Within ML-r2SCAN, amorphous ZrO₂ covered by crystalline InWC₂, with 7 O/nm² at the interface (remark: a learned potential made the glass; this method failed a lab check) is found to have an effective gate work function φm,eff of 4.30 eV.
HfSi3 on amorphous SiO2 was studied in ML-r2SCAN (remark: a learned potential made the glass; this method failed a lab check), where its effective gate work function φm,eff equals 4.24 eV.
La3Hf on amorphous HfO2 was studied in ML-r2SCAN (remark: a learned potential made the glass; this method failed a lab check), where its effective gate work function φm,eff equals 3.30 eV.
Within ML-r2SCAN, largely disordered La on amorphous ZrO2 with 2 O/nm² between them (remark: a learned potential made the glass; this method failed a lab check) is found to have an effective gate work function φm,eff of 3.49 eV.
Within ML-r2SCAN, PbTa on amorphous ZrO2 (remark: a learned potential made the glass; this method failed a lab check) is found to have an effective gate work function φm,eff of 4.22 eV.
Within ML-r2SCAN, amorphous ZrO₂ covered by crystalline HfNbN₂ (remark: a learned potential made the glass; this method failed a lab check) is found to have an effective gate work function φm,eff of 3.82 eV.
amorphous HfO₂ covered by Ru₃Ta, with 7 O/nm² at the interface was studied in ML-r2SCAN (remark: a learned potential made the glass; this method failed a lab check), where its effective gate work function φm,eff equals 4.91 eV.
Pb3Lu on amorphous ZrO2 was studied in ML-r2SCAN (remark: a learned potential made the glass; this method failed a lab check), where its effective gate work function φm,eff equals 3.66 eV.
Within ML-r2SCAN, amorphous Al₂O₃ covered by Ba₃Rh, with 7 O/nm² at the interface (remark: a learned potential made the glass; this method failed a lab check) is found to have an effective gate work function φm,eff of 3.27 eV.
Within ML-r2SCAN, amorphous HfSiO₄ covered by Lu, with 4.5 O/nm² at the interface (remark: a learned potential made the glass; this method failed a lab check) is found to have an effective gate work function φm,eff of 3.70 eV.
Within ML-r2SCAN, amorphous HfO₂ covered by crystalline AuAlN₂ (remark: a learned potential made the glass; this method failed a lab check) is found to have an effective gate work function φm,eff of 4.30 eV.
amorphous Al₂O₃ covered by Zr₃Mg, with 7 O/nm² at the interface was studied in ML-r2SCAN (remark: a learned potential made the glass; this method failed a lab check), where its effective gate work function φm,eff equals 3.39 eV.